{"compound": "Pm-3m ErMg(110) on P3121 GeO2(10-10)", "method": "ML-r2SCAN+rVV10", "remark": "this method failed a lab check", "work of separation [J/m²]": 4.07}
{"compound": "Cu2SnTe3 (010) on a BaSrTi2O6 (110) [perovskite (100)] substrate", "method": "ML-r2SCAN+rVV10", "remark": "this method failed a lab check", "work of separation [J/m²]": 0.38}
{"compound": "I4mm Pb2ZrTiO6(100) [perovskite (110)] on P63/mmc NiAs(10-11), fit 3", "method": "ML-r2SCAN+rVV10", "remark": "this method failed a lab check", "work of separation [J/m²]": 1.41}
{"compound": "P4/mmm NbIr(100) on I41md NbP(101), fit 3", "method": "ML-r2SCAN+rVV10", "remark": "this method failed a lab check", "work of separation [J/m²]": 4.47}